Machine-learning estimates, not calculations

We ran ML-estimated r²SCAN+rVV10 on TlInS₂ (0001) with a ScAs (100) overlayer (remark: this method failed a lab check: work of separation) and found that its work of separation is 0.36 J/m².
We ran ML-estimated r²SCAN+rVV10 on I41/amd Sn(110) on I41/amd ZrSiO4(100) (remark: this method failed a lab check: work of separation) and found that its work of separation is 0.59 J/m².
When the La (001)/VN (001) interface is calculated with ML-estimated r²SCAN+rVV10 (remark: this method has passed no lab check, and failed one on pairs that react), the work of separation is 2.03 J/m².
When Nb₃B₂ (100) with a Ti₂Se (110) overlayer is calculated with ML-estimated r²SCAN+rVV10, the work of separation is 4.41 J/m².
When HfB₂ (101̄1) with a NbIr (101) overlayer is calculated with ML-estimated r²SCAN+rVV10, the work of separation is 4.32 J/m².
We ran ML-estimated r²SCAN+rVV10 on Ca₄As₂O (001) with a LaCuO₂ (011̄2) overlayer and found that its work of separation is 0.79 J/m².
We ran ML-estimated r²SCAN+rVV10 on DyCl₃ (001) with a Sc₂S₃ (001) overlayer and found that its work of separation is 0.32 J/m².
When AlB₂ (101̄2) with a TiC (100) overlayer is calculated with ML-estimated r²SCAN+rVV10, the work of separation is 3.17 J/m².
We ran ML-estimated r²SCAN+rVV10 on Ca₂SiO₄ (010) with a MoC (112̄0) overlayer (remark: this method failed a lab check: work of separation) and found that its work of separation is 1.68 J/m².
We ran ML-estimated r²SCAN+rVV10 on the TiAl (101)/MoC (101̄1) interface (remark: this method has passed no lab check, and failed one on pairs that react) and found that its work of separation is 3.77 J/m².
When Ta₂Ni (101) with a TaS₃ (101̄) overlayer is calculated with ML-estimated r²SCAN+rVV10, the work of separation is 2.91 J/m².
When RuO₂ (100) with an YPt₃ (110) overlayer is calculated with ML-estimated r²SCAN+rVV10, the work of separation is 2.51 J/m².
When P63/mmc Zr(10-10) on C2/c GdNbO4(010) is calculated with ML-estimated r²SCAN+rVV10 (remark: this method failed a lab check: work of separation), the work of separation is 2.13 J/m².
When KBiS₂ (101̄4) with a LaLuO₃ (001) overlayer is calculated with ML-estimated r²SCAN+rVV10, the work of separation is 0.65 J/m².
When cubic C (111) with a SrMg₂As₂ (0001) overlayer is calculated with ML-estimated r²SCAN+rVV10, the work of separation is 1.92 J/m².
When Ni₃Ge (100) with an Au (111) overlayer is calculated with ML-estimated r²SCAN+rVV10, the work of separation is 3.7 J/m².
We ran ML-estimated r²SCAN+rVV10 on the Os (0001)/OsO₂ (110) interface (remark: this method has passed no lab check, and failed one on pairs that react) and found that its work of separation is 2.57 J/m².
When SrMg₂N₂ (101̄1) with a HfB₂ (112̄0) overlayer is calculated with ML-estimated r²SCAN+rVV10 (remark: this method failed a lab check: work of separation), the work of separation is 2.04 J/m².
When GeAsSe (001) with a NiGe (001) overlayer is calculated with ML-estimated r²SCAN+rVV10 (remark: this method failed a lab check: work of separation), the work of separation is 0.7 J/m².
When InGaSb₂ (100) [zincblende (110)] with a RuB₂ (001) overlayer is calculated with ML-estimated r²SCAN+rVV10 (remark: this method failed a lab check: work of separation), the work of separation is 2.17 J/m².
When MgCu₂ (111) with a Pd₃Sn (111) overlayer is calculated with ML-estimated r²SCAN+rVV10, the work of separation is 3.06 J/m².
When NdRhO₃ (001) with a PtGe (001) overlayer is calculated with ML-estimated r²SCAN+rVV10 (remark: this method failed a lab check: work of separation), the work of separation is 2.12 J/m².
When Cu(111) on KTaO3(110) (cubic perovskite structure) is calculated with ML-estimated r²SCAN+rVV10 (remark: this method failed a lab check: a work of adhesion's change between two substrates), the work of separation is 0.87 J/m².
When InF₃ (011̄2) with a HfO₂ (011) [Pbca] overlayer is calculated with ML-estimated r²SCAN+rVV10, the work of separation is 1.38 J/m².